CaCuB2O5 (P21), at 300 K; ML-r²SCAN; isotopically pure lattice thermal conductivity: 3.02 W/m·K
orthorhombic Ca3Pt2O7 (No. 68), neutral O vacancy (VO), O-rich chemical potentials; ML-r²SCAN; formation enthalpy: 2.60 eV